crystal	method	remark	mass density [g cm⁻³]
a-Hf0.65Al0.35O0.261N1.043	ML-r2SCAN+rVV10	a learned potential made the glass	8.27
a-Ge32Te18S50 (at.%)	ML-r2SCAN+rVV10	a learned potential made the glass	3.50
a-(In2O3)0.266(ZnO)0.429(SnO2)0.273(Al2O3)0.032	ML-r2SCAN+rVV10	a learned potential made the glass	6.34
amorphous La85Zr15 alloy (at.%)	ML-r2SCAN meta-GGA	a learned potential made the glass	6.18
a-Na35Ag24Ge11As30 (at.%)	ML-r2SCAN+rVV10	a learned potential made the glass	5.26
a-(TiO2)0.758(Ga2O3)0.242	ML-r2SCAN+rVV10	a learned potential made the glass	4.34
a-B0.77Si0.18Zr0.05O0.646N0.646	ML-r2SCAN+rVV10	a learned potential made the glass	2.36
a-(HfO2)0.98(Al2O3)0.02	ML-r2SCAN+rVV10	a learned potential made the glass	9.35
amorphous Nb52Al48 oxide	ML-r2SCAN+rVV10	a learned potential made the glass	4.02
a-Ge31As18Te27Se24 (at.%)	ML-r2SCAN+rVV10	a learned potential made the glass	4.94
amorphous S55Ge26Zn19 oxide	ML-r2SCAN+rVV10	a learned potential made the glass	3.42
a-(SiO2)0.52(ZrO2)0.43(WO3)0.05	ML-r2SCAN+rVV10	a learned potential made the glass	3.74
a-Ga21As12Se61S6 (at.%)	ML-r2SCAN+rVV10	a learned potential made the glass	4.42
amorphous Si62Zr38 oxide	ML-r2SCAN+rVV10	a learned potential made the glass	3.32
a-Ge8Te72S20 (at.%)	ML-r2SCAN+rVV10	a learned potential made the glass	5.08
amorphous Pt78La22 oxide	ML-r2SCAN+rVV10	a learned potential made the glass	7.56